This document contains no calculations or measurements, only machine-learned estimates of what each named method would give. Some random noise has been added.

In this work, the binding energy (drop in energy from two distant neutral defects to one neutral pair) for a pair of adjacent defects in Al2O3 (R-3c) comprising Pd occupying one Al site and N occupying one O site at the estimated HSE06 level is 1.3 eV.
The estimated HSE06 defect-defect binding energy for the Fe_i defect trapped at a vacancy on the S sublattice in bulk 2H-MoS2 (remark: all defects neutral) is 0.6 eV.
For Mn on the Ga sublattice paired with the Zr interstitial at nearest-neighbour distance in zinc-blende GaP, we find the estimated HSE06 pair binding energy (energy of the isolated neutral defects minus that of the neutral pair) to be about 2.2 eV.
The estimated HSE06 value of the defect-pair binding energy for a single S atom replacing As with the P-on-Ga substitution as its nearest neighbour in GaAs (F-43m) (remark: all defects neutral) is 0.7 eV.
Estimated HSE06 | C occupying one P site and F substituting for P side by side in zinc-blende InP | pair binding strength (energy by which the neutral pair lies below its separate neutral constituents) | 1.46 eV
In this work, the neutral binding energy (referenced to the two isolated neutral defects, positive if pairing is favoured) for a pair of adjacent defects in ZnO comprising N substituting for O and the Bi-on-Zn substitution at the estimated HSE06 level is 2.2 eV.
For the pair binding energy for Sb at a site normally held by As and a single Ca atom replacing Ga on neighbouring sites in zinc-blende GaAs (remark: all defects neutral), the estimated HSE06 value is about 0.35 eV.
We report the estimated HSE06 pairwise binding energy for an interstitial Cu atom next to the Mn_Hf substitutional defect in hafnon, HfSiO4 (remark: all defects neutral) as about 6.0 eV.
For a system consisting of Mn at an interstitial site as a nearest neighbour of a single Mn atom replacing B in cubic BN (remark: all defects neutral), the estimated HSE06 defect-pair binding energy is 1.39 eV.
If estimated HSE06 is used for GaN (P63mc) containing a vacant Ga site and Cl on the N sublattice as nearest neighbours, the resulting pair binding energy (neutral charge states, negative if unbound) is about 5.9 eV.
With estimated HSE06, the neutral complex binding energy for the first-neighbour pair formed by interstitial Cu and one Ru atom in an interstitial position in cubic BN is 1.9 eV.
The estimated HSE06 data give the neutral-pair binding energy for a complex of interstitial Al and the H_S substitutional defect at nearest-neighbour separation in bulk 2H-WS2 as about 1.32 eV.
The estimated HSE06 result for the pair binding energy (neutral charge states, negative if unbound) of a single Nb adatom and an added F atom on top of the layer in adjacent positions in the monolayer WSe2 lattice is about 3.72 eV.
The predicted binding energy (separated minus paired, all defects neutral) for Sb substituting for C paired with the Li interstitial at nearest-neighbour distance in C, using estimated HSE06, is 0.3 eV.
Question: For the Pt_i defect and the S interstitial side by side in ZnO (P63mc), what is the binding energy (drop in energy from two distant neutral defects to one neutral pair) in estimated HSE06? Answer: 2.3 eV.
For a complex of substitutional Hf on the In site and a single Cd atom replacing Zn at nearest-neighbour separation in crystalline InGaZnO4, with Ga and Zn ordered in rows, the estimated HSE06 neutral complex binding energy is about 0.6 eV.
Next is substitutional O on the As site directly beside S at a site normally held by As in BAs (F-43m), where estimated HSE06 puts the pair dissociation energy (energy needed to split the neutral pair into isolated neutral defects) at 1.07 eV.
Estimated HSE06 pair binding energy (neutral charge states, negative if unbound) for a vacancy left by a missing Te atom next to an extra Fe atom between lattice sites in CdTe: 1.53 eV.
